Approximate values from a learned model for known or invented materials:

Al2Zn18Cu5Ni2 (P1), (1-10) facet by ML-r²SCAN -> specific surface energy 1.18 J/m²
Cr3Ru/a-HfO2 stack by ML-r²SCAN (remark: a learned potential made the glass; this method failed a lab check) -> effective work function of the metal on the dielectric 4.02 eV
amorphous silicon lanthanum scandium oxynitride (Si0.51La0.32Sc0.17O1.129N0.417) by ML-HSE06 (remark: a learned potential made the glass) -> estimated band gap including tail states 4.32 eV
Y2Mo3O12 (Pba2), N on O's site by ML-HSE06 (remark: further charges may be stable) -> E(0/-) - E_VBM 2.33 eV
RbAg2VTe3S (P2_1) by ML-r²SCAN -> estimated bandgap energy 0.56 eV
CdGeAsP (Cc), interstitial Li, in the growth that favours it most by ML-r²SCAN with HSE06 band edges (remark: further charges may be stable) -> midgap formation energy 0.64 eV
Li2CN2 (100)/SrNb4O6 (001) interface by ML-r²SCAN+rVV10 (remark: this method failed a lab check) -> work of interfacial separation 0.96 J/m²
C8H14CdCl2N6O2 (P-1), neutral V(O) center, O-rich by ML-r²SCAN+rVV10 -> formation energy E_f 3.00 eV